Q: What does ML-r2SCAN+D3 give for melt-quenched amorphous GaSiSbS (atomic ratio Ga:Si:Sb:S = 19:12:26:43) (remark: a learned potential made the glass)?
A: The predicted gap without tail states is 1.54 eV.

Task: estimate the ML-DFT-r2SCAN result for Sc$_{12}$Sn$_{6}$Al in #204.
Answer: plasma frequency 1.47 eV

Q: What does ML-DFT-r2SCAN give for amorphous Al58P21Co21 (remark: a learned potential made the glass)?
A: The formation energy is -0.26 eV/atom.

Q: What does an ML model of a dielectric-dependent hybrid with spin–orbit coupling give for a β-AlIn$_{0.5}$Ga$_{0.5}$O$_{3}$/β-Al$_{0.5}$In$_{0.25}$Ga$_{1.25}$O$_{3}$ heterostructure on β-Ga$_{2}$O$_{3}$($\bar{2}$01) (remark: this method failed a lab check)?
A: The electron barrier from the first layer into the second is -0.03 eV.

Task: estimate the ML-r2SCAN+rVV10 result for W(110) on a Mo-terminated SrMoO$_{3}$(001) (cubic perovskite type) substrate (remark: this method failed a lab check).
Answer: work of separation 3.29 J/m²

Task: estimate the ML-r2SCAN+rVV10 result for BaY$_{2}$O$_{2}$S$_{2}$ in #10.
Answer: mean lattice thermal conductivity with one isotope of each element at 300 K by the Boltzmann equation in r2SCAN 6.3 W/(m K)

Task: estimate the ML-DFT-r2SCAN result for Hf2Pd3Zn in P4mm.
Answer: predicted band gap 0.00 eV

Q: What does ML-DFT-r2SCAN give for LiNbO3-type MgSnO$_{3}$?
A: The electronic permittivity is 3.75.

Q: What does ML-r2SCAN, quasi-harmonic to first order give for Sc$_{2}$Ni$_{3}$ in #64?
A: The mean linear thermal expansion at 300 K by r2SCAN is 11.8 10⁻⁶/K.

Task: estimate the ML-DD-RSH-CAM result for the $\mathrm{O_{i}}$ defect in Y$_{2}$AgCuO$_{4}$ in #2 (remark: further charges may be stable).
Answer: transition level above valence band (+1/0) 1.07 eV

Q: What does ML-DFT-HSE06 give for CuPd$_{2}$Se$_{2}$ in #72?
A: The predicted band gap is 0.00 eV.

Task: estimate the ML-r2SCAN+rVV10 result for a dilute Co dopant in Bi in #166.
Answer: heat of solution from its element 2.28 eV

Q: What does ML-RPBE give for the (100) surface of LiHf3N4 in I4/mmm?
A: The adsorption energy of H by RPBE is 0.04 eV.

Task: estimate the ML-r2SCAN+U result for CeAl$_{2}$TlCr$_{3}$Cd$_{3}$O$_{14}$ in #8.
Answer: bulk modulus 181 GPa

Task: estimate the ML-DFT-r2SCAN result for Au$_{3}$Ca in contact with amorphous HfO$_{2}$ (remark: a learned potential made the glass).
Answer: unrelaxed work of separation 1.87 J/m²

Task: estimate the ML-DFT-r2SCAN result for Bi$_{6}$UO$_{12}$(0001) surface in #148.
Answer: ionization potential 5.70 eV

Task: estimate the ML-DFT-r2SCAN result for SnSiSe$_{3}$ in #11.
Answer: predicted band gap 0.70 eV

Q: What does ML-DD-r2SCANH with spin-orbit coupling give for YAlN2 in Pna21?
A: The predicted band gap is 4.25 eV.

Q: What does ML-DFT-r2SCAN give for BaCaCd$_{2}$O$_{4}$ in #166?
A: The hole mass is 1.78 m_e.

Task: estimate the ML-r2SCAN+rVV10 with HSE06 band edges result for the YSi$_{2}$(11$\bar{2}$0) (P6/mmm)/Cs$_{2}$PbCl$_{6}$(110) (Fm$\bar{3}$m) interface (remark: this method failed a lab check).
Answer: electron barrier -0.05 eV

Q: What does ML-DFT-r2SCAN give for LaY$_{3}$Sc$_{4}$O$_{12}$(010) surface in #6?
A: The surface energy is 1.43 J/m2.

Task: estimate the ML-r2SCAN+rVV10 result for melt-quenched amorphous Zn–W–Ta–O (21.2 at.% Zn, 7.7 at.% W, 7.7 at.% Ta and 63.4 at.% O) (remark: a learned potential made the glass).
Answer: Young's modulus 70 GPa

Task: estimate the ML-DFT-r2SCAN result for melt-quenched amorphous La–Hf–Ti–O (15.1 at.% La, 12.9 at.% Hf, 7.9 at.% Ti and 64.2 at.% O) (remark: a learned potential made the glass).
Answer: static dielectric constant 22.6

Task: estimate the ML-DFT-r2SCAN result for melt-quenched amorphous Al–La–Y–O (32.4 at.% Al, 6 at.% La, 1.6 at.% Y and 60 at.% O) (remark: a learned potential made the glass).
Answer: static dielectric constant 11.5

Q: What does ML-r2SCAN+U give for the (30-31) surface of InCrTeO6 in P-31c (from the bulk band edges)?
A: The ionization potential is 6.96 eV.

Q: What does ML-DFT-r2SCAN give for Sr$_{2}$CoO$_{4}$(110) surface in #139?
A: The surface energy is 0.90 J/m2.

Q: What does ML-r2SCAN+rVV10 give for Ge$_{2}$ON$_{2}$(110) (Cmc2$_{1}$) deposited on MgV$_{2}$O$_{6}$(10$\bar{1}$) (C2/m) (remark: this method failed a lab check)?
A: The work of separation is 1.28 J/m².

Q: What does an ML model of a dielectric-dependent hybrid with spin–orbit coupling give for a K$_{0.5}$Ag$_{0.5}$NbO$_{3}$/Ba$_{0.5}$Pb$_{0.5}$HfO$_{3}$ heterostructure on AgNbO$_{3}$(001) (remark: this method failed a lab check)?
A: The hole barrier from the first layer into the second is -0.29 eV.

Q: What does ML-DFT-r2SCAN give for Ta$_{4}$TiGe$_{3}$Bi$_{4}$O$_{24}$ in #163?
A: The hole mass is 1.01 m_e.

Task: estimate the ML-DFT-HSE06 result for Li$_{4}$BaTe$_{3}$ in #166.
Answer: predicted band gap 2.59 eV

Task: estimate the ML-DFT-PBEsol result for Mn$_{9}$Pt$_{7}$N$_{2}$ in #221.
Answer: formation energy -0.26 eV/atom

Q: What does ML-r2SCAN+U and HSE06 give for Na$_{3}$Mn$_{2}$SbS$_{6}$ in #12?
A: The static dielectric constant is 16.7.